Surrogate-model predictions

{"compound": "wurtzite gallium mononitride", "space_group": "P6_3mc", "system": "substitutional Mn on the Ga site paired with substitutional S on the N site (Mn_{Ga}–S_{N})", "method": "ML-estimated HSE06", "pair binding energy (Mn_{Ga}[−] + S_{N}[+] → (Mn_{Ga}-S_{N})[0], positive = bound) [eV]": 0.85}
{"compound": "w-aluminium nitride", "system": "substitutional As on the N site paired with substitutional Cd on the Al site (As_{N}–Cd_{Al})", "method": "ML-estimated HSE06", "pair binding energy (As_{N}[3+] + Cd_{Al}[0] → (As_{N}-Cd_{Al})[3+], positive = bound) [eV]": 2.36}
{"compound": "3C-carborundum", "system": "substitutional Mg on the C site paired with substitutional Sc on the C site (Mg_{C}–Sc_{C})", "method": "ML-HSE06", "pair binding energy (Mg_{C}[+] + Sc_{C}[+] → (Mg_{C}-Sc_{C})[2+], positive = bound) [eV]": 1.75}
{"compound": "monoclinic HfO2", "space_group": "P21/c", "system": "Lu on Hf's site next to interstitial Fe", "method": "estimated HSE06", "pair binding energy (Lu_{Hf}[−] + Fe_{i}[2+] → (Lu_{Hf}-Fe_{i})[+], positive = bound) [eV]": 0.69}
{"compound": "diamond-cubic germanium", "system": "Li at a substitutional site paired with S at a substitutional site (Li_{Ge}–S_{Ge})", "method": "surrogate HSE06", "pair binding energy (Li_{Ge}[−] + S_{Ge}[0] → (Li_{Ge}-S_{Ge})[−], positive = bound) [eV]": 2.37}
{"compound": "β-gallia", "system": "substitutional Fe on the Ga site paired with a N interstitial defect (Fe_{Ga}–N_{i})", "method": "ML-HSE06", "pair binding energy (neutral pair from neutral constituents, positive = bound) [eV]": 0.28}
{"compound": "quartz (silicon(IV) oxide)", "space_group": "P3_221", "system": "substitutional Ca on the Si site paired with a K interstitial defect (Ca_{Si}–K_{i})", "method": "ML-estimated HSE06", "pair binding energy (Fermi level in the middle of the gap, positive = bound) [eV]": 2.68}
{"compound": "hafnium(IV) silicate (HfSiO4)", "space_group": "I4_1/amd", "system": "substitutional Cu on the Si site paired with a Hf vacancy defect (Cu_{Si}–Vac_{Hf})", "method": "ML-estimated HSE06", "pair binding energy (Cu_{Si}[0] + Vac_{Hf}[0] → (Cu_{Si}-Vac_{Hf})[0], positive = bound) [eV]": 1.71}
{"compound": "diamond (carbon)", "system": "K interstitial defect paired with a Li interstitial defect (K_{i}–Li_{i})", "method": "surrogate HSE06", "pair binding energy (K_{i}[+] + Li_{i}[+] → (K_{i}-Li_{i})[2+], positive = bound) [eV]": -0.53}
{"compound": "ordered Hf0.5Zr0.5O2", "space_group": "Pc", "system": "substitutional Cd on the Hf site paired with substitutional W on the Zr site (Cd_{Hf}–W_{Zr}), compositionally ordered alloy", "method": "ML-HSE06", "pair binding energy (Cd_{Hf}[2−] + W_{Zr}[−] → (Cd_{Hf}-W_{Zr})[3−], positive = bound) [eV]": -0.07}
{"compound": "monoclinic zirconium oxide", "space_group": "P2_1/c", "system": "C interstitial defect paired with a Cl interstitial defect (C_{i}–Cl_{i})", "method": "surrogate HSE06", "pair binding energy (C_{i}[0] + Cl_{i}[0] → (C_{i}-Cl_{i})[0], positive = bound) [eV]": 0.84}
{"compound": "antiferrodistortive strontium titanium oxide", "system": "substitutional Mg on the Sr site paired with substitutional Sc on the Ti site (Mg_{Sr}–Sc_{Ti})", "method": "surrogate HSE06", "pair binding energy (neutral pair from neutral constituents, positive = bound) [eV]": 0.13}
{"compound": "c-elemental silicon", "system": "As at a substitutional site paired with Ba at a substitutional site (As_{Si}–Ba_{Si})", "method": "ML-predicted HSE06", "pair binding energy (As_{Si}[+] + Ba_{Si}[2−] → (As_{Si}-Ba_{Si})[−], positive = bound) [eV]": 1.45}
{"compound": "beta-trisilicon tetranitride", "system": "Si vacancy defect paired with a vanadium interstitial defect", "method": "ML-estimated HSE06", "pair binding energy (Vac_{Si}[3−] + vanadium_{i}[+] → (Vac_{Si}-vanadium_{i})[2−], positive = bound) [eV]": 5.36}
{"compound": "rhombohedral perovskite lanthanum aluminum oxide", "system": "substitutional Ga on the La site paired with substitutional N on the O site (Ga_{La}–N_{O})", "method": "ML-estimated HSE06", "pair binding energy (neutral pair from neutral constituents, positive = bound) [eV]": 0.44}
{"compound": "cubic indium sesquioxide", "system": "substitutional F on the O site paired with a Li interstitial defect (F_{O}–Li_{i})", "method": "surrogate HSE06", "pair binding energy (F_{O}[+] + Li_{i}[+] → (F_{O}-Li_{i})[2+], positive = bound) [eV]": -0.35}